About these data: all values are estimated by a machine-learned model of the named method and are neither calculated nor measured. Some random noise has been added.

The short answer is that the surrogate r2SCAN segregation energy (final minus initial energy as the dopant leaves the semiconductor interior for the best interface site) for an interface between Hf3Si2 (U3Si2 type) and Si(001) containing Ga on the Si sublattice (remark: an idealized interface) is -1.2 eV.
Using surrogate r2SCAN+rVV10, we find that the relaxed separation work (lower of the values for leaving the impurity on the film or on the substrate) for W(110) on polar orthorhombic hafnia-type HfO2(110) with an amount of Ti equivalent to 0.64 ML where the two meet (remark: this method failed a lab check: a work of adhesion's change between two substrates) is about 2.8 J/m².
Property: segregation energy (best interface site versus semiconductor bulk, negative values favour pile-up); system: a substitutional Te atom placed at the Sr (fcc)-on-SiGe(001) interface (remark: an idealized interface); surrogate r2SCAN value: about -4.77 eV.
The surrogate r2SCAN+rVV10 relaxed film-substrate work of separation for Ta(110)/rhombohedral trifluoride-type AlF3(11-20) with an amount of B equivalent to 0.78 ML between film and substrate (remark: this method failed a lab check: a work of adhesion's change between two substrates) is about 0.66 J/m2.
In this work, the interface segregation energy for a single Se atom replacing Si at the interface that Si(111) forms with MoAl5 (remark: an idealized interface) at the surrogate r2SCAN level is -1.5 eV.
According to surrogate r2SCAN, the segregation energy for Sn on the Si sublattice at the junction of YGe and Si(111) (remark: an idealized interface) equals about -0.2 eV.
For a system consisting of amorphous Sc0.8Y0.2O1.5 on Si(001) with an extra Ag atom between lattice sites at the interface (remark: an idealized interface; a learned potential made the glass), the surrogate r2SCAN segregation energy (negative when the best interface site is more stable than a site inside the semiconductor) is about -1.2 eV.
Surrogate HSE06 predicts the trap binding energy (last interstitial only, all species neutral, positive if trapped) for the defect in Ge made by adding an interstitial Fe atom to a cluster of two Mg substituted next to a vacancy to be about 1.8 eV.
For the defect-pair binding energy (all species neutral, positive for attraction) of the nearest-neighbour configuration of the Pt_i defect and substitutional C on the O site in bixbyite Sc2O3, surrogate HSE06 yields 5.3 eV.
With the surrogate HSE06 functional, the binding energy (drop in energy from two distant neutral defects to one neutral pair) for a complex of the V_O defect and one P atom in place of a host Si atom at nearest-neighbour separation in HfSiO4 (I41/amd) works out to 1.45 eV.
Turning to a defect pair in zinc-blende ZnS with an extra Pd atom between lattice sites next to one Ta atom in an interstitial position, the surrogate HSE06 association energy (energy released on pairing, with all species neutral) amounts to 2.08 eV.
We report the surrogate HSE06 defect-pair binding energy (all species neutral, positive for attraction) for an interstitial Pt atom paired with Ag at an interstitial site at nearest-neighbour distance in SiGe as 1.1 eV.
Method: surrogate r2SCAN; property: interface segregation energy; structure: VGe2 on Si(111) with substitutional N on the Si site at the interface (remark: an idealized interface); value: about -2.38 eV.
In the surrogate r2SCAN description of one Cr atom in an interstitial position at the junction of Mo3Ge (A15) and Ge(001) (remark: an idealized interface), the dopant segregation energy (positive if the dopant prefers the semiconductor interior to every interface site) is about -3.2 eV.
When a complex of one Mg atom in place of a host In atom and Bi occupying one Ga site at nearest-neighbour separation in crystalline InGaZnO4, with Ga and Zn ordered in rows is treated with surrogate HSE06, the pair binding energy (neutral charge states, negative if unbound) is 2.3 eV.
The surrogate HSE06 value of the pair binding energy (energy of the isolated neutral defects minus that of the neutral pair) for a pair of adjacent defects in silicon comprising an interstitial Ni atom and a substitutional Nb atom is 0.9 eV.
